Surrogate-model predictions

formula & space group & system & method & remark & result \\
\hline
wurtzite GaN & P63mc & nearest-neighbour pair of the Ca-on-Ga substitution and the Hf_Ga substitutional defect & ML-estimated HSE06 & shallow levels aren't counted & transition level above valence band (+1/0) 0.15 eV \\
rutile GeO2 & P42/mnm & complex of a Sr atom occupying a Ge site and an extra, interstitial Na atom & surrogate HSE06 & shallow levels aren't counted & thermodynamic +1/0 level above the valence band 0.83 eV \\
beta-Si3N4 & - & Zr-on-Si substitution and Hf at a site normally held by Si side by side & ML-predicted HSE06 & - & stabilization energy of the pair in Hf_Si(0) + Zr_Si(0) → Hf_Si–Zr_Si(0) 0.03 eV \\
rutile SnO2 & P42/mnm & Ca on the Sn sublattice with an interstitial Co atom as its nearest neighbour & ML-predicted HSE06 & - & complex binding energy, Ca_Sn(-2) + Co_i(+2) → Ca_Sn–Co_i(0) 2.38 eV \\